# Values estimated by a neural network for possibly hypothetical materials

In0.1875Al0.8125As0.4375P0.5625/In0.5Al0.5P on InP(001); ML-HSE06 + spin-orbit coupling; estimated band gap Eg of In₀.₁₈₇₅Al₀.₈₁₂₅As₀.₄₃₇₅P₀.₅₆₂₅ 1.62 eV
junction between GaAsSb (Sb fraction 0.1875) and GaAsSb (Sb fraction 0.5), strained to In₀.₂₅Al₀.₇₅As (001); ML-HSE06 + spin-orbit coupling; estimated band gap Eg of GaAs₀.₈₁₂₅Sb₀.₁₈₇₅ 0.87 eV
junction between SiGe (Ge fraction 0.53125) and SiGe (Ge fraction 0.6875), strained to Si₀.₇₅Ge₀.₂₅ (110); ML-HSE06 + spin-orbit coupling; estimated band gap Eg of Si₀.₄₆₈₇₅Ge₀.₅₃₁₂₅ 0.84 eV
Al0.4375Ga0.5625As/Al0.8125Ga0.1875P on GaAs0.5625P0.4375(001); ML-HSE06 + spin-orbit coupling; estimated band gap Eg of Al₀.₄₃₇₅Ga₀.₅₆₂₅As 1.83 eV
junction between In₀.₂₅Ga₀.₇₅As₀.₇₅Sb₀.₂₅ and In₀.₁₈₇₅Al₀.₃₁₂₅Ga₀.₅As, strained to GaP₀.₃₇₅Sb₀.₆₂₅ (001); ML-HSE06 + spin-orbit coupling; estimated band gap Eg of In₀.₂₅Ga₀.₇₅As₀.₇₅Sb₀.₂₅ 0.55 eV
junction between InGaAs (In fraction 0.125) and GeSn (Sn fraction 0.09375), strained to Ge (110); ML-HSE06 + spin-orbit coupling; estimated band gap Eg of In₀.₁₂₅Ga₀.₈₇₅As 1.11 eV
junction between Si₀.₃₄₃₇₅Ge₀.₅₆₂₅Sn₀.₀₉₃₇₅ and SiGe (Ge fraction 0.25), strained to Si₀.₅₉₃₇₅Ge₀.₄₀₆₂₅ (001); ML-HSE06 + spin-orbit coupling; estimated band gap Eg of Si₀.₃₄₃₇₅Ge₀.₅₆₂₅Sn₀.₀₉₃₇₅ 0.60 eV
junction between InGaAs (In fraction 0.125) and Hg₀.₀₆₂₅Mg₀.₉₃₇₅S₀.₉₃₇₅Te₀.₀₆₂₅, strained to GaAs (001); ML-HSE06 + spin-orbit coupling; estimated band gap Eg of In₀.₁₂₅Ga₀.₈₇₅As 1.10 eV
junction between InGaAs (In fraction 0.75) and In₀.₂₅Ga₀.₇₅As₀.₄₃₇₅Sb₀.₅₆₂₅, strained to InAs (110); ML-HSE06 + spin-orbit coupling; estimated band gap Eg of In₀.₇₅Ga₀.₂₅As 0.252 eV
junction between InGaSb (In fraction 0.125) and In₀.₉₃₇₅Al₀.₀₆₂₅As₀.₈₁₂₅Sb₀.₁₈₇₅, strained to InP (001); ML-HSE06 + spin-orbit coupling; estimated band gap Eg of In₀.₁₂₅Ga₀.₈₇₅Sb 0.504 eV
ZnO/In0.125Al0.875N on In0.125Ga0.875N(0001); ML-HSE06 + spin-orbit coupling; estimated band gap Eg of ZnO 2.51 eV
junction between MgZnO (Mg fraction 0.3125) and In₀.₂₅Al₀.₅₆₂₅Ga₀.₁₈₇₅N, strained to AlN (0001); ML-HSE06 + spin-orbit coupling; estimated band gap Eg of Mg₀.₃₁₂₅Zn₀.₆₈₇₅O 3.17 eV
junction between InGaAs (In fraction 0.5) and Cd₀.₁₈₇₅Mg₀.₈₁₂₅S₀.₅₆₂₅Se₀.₄₃₇₅, strained to InP₀.₉₃₇₅Sb₀.₀₆₂₅ (110); ML-HSE06 + spin-orbit coupling; estimated band gap Eg of In₀.₅Ga₀.₅As 0.547 eV
junction between ZnSe and In₀.₃₇₅Al₀.₆₂₅As₀.₄₃₇₅P₀.₅₆₂₅, strained to GaAs (001); ML-HSE06 + spin-orbit coupling; estimated band gap Eg of ZnSe 2.32 eV
junction between InAlSb (In fraction 0.25) and Zn₀.₄₃₇₅Cd₀.₅₆₂₅S₀.₅₆₂₅Se₀.₀₆₂₅Te₀.₃₇₅, strained to GaSb (001); ML-HSE06 + spin-orbit coupling; estimated band gap Eg of In₀.₂₅Al₀.₇₅Sb 1.30 eV
junction between In₀.₂₅Al₀.₆₂₅Ga₀.₁₂₅N and AlN, strained to GaN (0001); ML-HSE06 + spin-orbit coupling; estimated band gap Eg of In₀.₂₅Al₀.₆₂₅Ga₀.₁₂₅N 3.34 eV
junction between ZnTe and CdMgSe (Cd fraction 0.4375), strained to InP (001); ML-HSE06 + spin-orbit coupling; estimated band gap Eg of ZnTe 1.99 eV
junction between Ge and In₀.₅Ga₀.₅P₀.₇₅Sb₀.₂₅, strained to Ge (110); ML-HSE06 + spin-orbit coupling; estimated band gap Eg of Ge 0.71 eV
InP/In0.125Al0.8125Ga0.0625As0.8125P0.1875 on In0.1875Ga0.8125As(001); ML-HSE06 + spin-orbit coupling; estimated band gap Eg of InP 1.40 eV
junction between In₀.₆₂₅Al₀.₃₇₅As₀.₅₆₂₅P₀.₄₃₇₅ and Al₀.₄₃₇₅Ga₀.₅₆₂₅As₀.₂₅Sb₀.₇₅, strained to AlAs₀.₂₅Sb₀.₇₅ (001); ML-HSE06 + spin-orbit coupling; estimated band gap Eg of In₀.₆₂₅Al₀.₃₇₅As₀.₅₆₂₅P₀.₄₃₇₅ 1.18 eV
junction between Al₀.₃₁₂₅Ga₀.₆₈₇₅As₀.₀₆₂₅P₀.₉₃₇₅ and ZnSSe (Se fraction 0.875), strained to GaAs (001); ML-HSE06 + spin-orbit coupling; estimated band gap Eg of Al₀.₃₁₂₅Ga₀.₆₈₇₅As₀.₀₆₂₅P₀.₉₃₇₅ 1.77 eV
AlAs0.8125Sb0.1875/In0.875Ga0.125As0.625P0.375 on AlSb(001); ML-HSE06 + spin-orbit coupling; estimated band gap Eg of AlAs₀.₈₁₂₅Sb₀.₁₈₇₅ 0.87 eV
junction between Al₀.₇₅Ga₀.₂₅As₀.₃₁₂₅Sb₀.₆₈₇₅ and In₀.₁₈₇₅Al₀.₇₅Ga₀.₀₆₂₅As₀.₅Sb₀.₅, strained to InP (001); ML-HSE06 + spin-orbit coupling; estimated band gap Eg of Al₀.₇₅Ga₀.₂₅As₀.₃₁₂₅Sb₀.₆₈₇₅ 1.33 eV
junction between In₀.₆₈₇₅Al₀.₁₈₇₅Ga₀.₁₂₅As₀.₆₈₇₅P₀.₃₁₂₅ and InAlAs (In fraction 0.0625), strained to GaP₀.₂₅Sb₀.₇₅ (110); ML-HSE06 + spin-orbit coupling; estimated band gap Eg of In₀.₆₈₇₅Al₀.₁₈₇₅Ga₀.₁₂₅As₀.₆₈₇₅P₀.₃₁₂₅ 0.98 eV